Machine-learning estimates for known or invented materials (not simulated directly).

With ML-r2SCAN, we obtain for a (1 3 0) slab of monoclinic CoTi3Se6S2 in C2/m, No. 12 a γ_surf of 0.23 J/m².
With ML-r2SCAN, we obtain for triclinic Ca2Zr3O8 in P-1, No. 2 a static relative permittivity of 16.3.
Calculations on Al0.58Y0.26Hf0.16O1.58 glass with ML-r²SCAN+rVV10 (remark: a learned potential made the glass) yield a formation energy of -3.50 eV/atom.
With ML-r2SCAN, we obtain for orthorhombic SrCa4In2Ge2Au7 in Immm, No. 71 an ωp of 3.52 eV.
With ML-r²SCAN+rVV10, we obtain for VI2 in bilayer form (remark: this method failed a lab check) an interlayer separation energy of 0.206 J/m².
Calculations on Ca8NiSi6O21 in R-3c with ML-r2SCAN yield a bulk modulus K of 110 GPa.
Calculations on SrLaMnAlO6 in F-43m with ML-r2SCAN yield a hole effective mass of 1.70 m_e.
With ML-r2SCAN, we obtain for Zr0.52P0.29Ti0.19O2.15 glass (remark: a learned potential made the glass) a DC dielectric constant of 15.5.
With ML-r²SCAN+rVV10 with HSE06 band edges, we obtain for the Fd-3m Ca2Ta2O7(110)/R-3c AlF3(10-14) heterointerface a valence band offset ΔEv (positive if lower in AlF3) of 5.17 eV.
With ML-r²SCAN+rVV10, we obtain for the Cmcm ZrSi2(001)/Pnma SrCaSi(100) interface (remark: this method failed a lab check) a work of interfacial separation of 1.20 J/m².
Calculations on amorphous HfO2 with an AlTi overlayer with ML-r2SCAN (remark: a learned potential made the glass; this method failed a lab check) yield an effective work function of 3.61 eV.
Calculations on orthorhombic Ca5Al6 in Cmmm, No. 65 with ML-r2SCAN yield a formation energy of -0.24 eV/atom.